Properties predicted by machine learning for possibly hypothetical materials.

[ML-r²SCAN+rVV10] PrAuSb2 in P4/nmm, neutral Au vacancy, Au-rich: formation enthalpy = 0.51 eV
[ML-r2SCAN meta-GGA] Ca8CO4 in P-4m2, (201) surface: specific surface energy = 0.59 J/m^2
[ML-HSE06 + spin-orbit coupling] GaAs0.8125P0.1875–GaAs0.6875P0.3125 heterointerface grown on GaAs(001) (remark: this method failed a lab check): VBM of the first layer relative to the second layer = 0.03 eV
[ML-r2SCAN meta-GGA] amorphous SiO2/HfO2 interface modified by an oxide layer of 50 at.% Lu and 50 at.% Sr on a cation basis (remark: a learned potential made the glass; this method failed a lab check; the HfO2 is largely crystalline): gate threshold voltage shift = -0.751 V